Estimates, from a fitted model

# ML-estimated energy gap [eV]
Nb2SrSe6 (space group P-31m) | 0.87
Pd2FeRb5Cl12 | 1.48
MnSb2Mg5O11 | 3.30
MnZn0.94Pt0.06InSe3 | 2.02
Mg2As2Se5 | 1.73
BiSnRbS4 | 1.71
Sn3ZnCs2S8 | 2.77
Cs0.95Rb0.05CeSiS4 | 2.95
PtNa2Br6O18 (space group R-3, #148) | 2.78
Cu2.06Zn1.02Ge0.57Si0.369Sn0.041Se4 | 1.52
Mg3Bi1.88Sb0.12 | 0.16
Ca3HBrCl6 | 6.76
Sr2Ni0.45Zn0.55TeO6 | 3.84
Tl0.98K0.02Br | 2.81
KTa3Bi4O12 | 3.27
Ca10Si16B6O51 | 7.82
InNaGeSe4 | 2.33
Na1.9Sr0.1SO3 | 5.89
NiSO3 | 3.79
CsCoI3 | 2.19
In2Hg0.7Zn0.3Se4 | 1.41
Y0.06Eu0.94HgGeSe4 (space group Ama2, #40) | 2.03
PdAg2S2 | 0.66
SbC3Se3NF11 | 3.55